# A fitted model's guesses (not simulated directly)

Ag$_{2}$CdSiTe$_{4}$ [I-42m], $\mathrm{Al_{Si}}$
functional: ML-HSE
remark: further charges may be stable
acceptor ionization energy (-1/0): 0.05 eV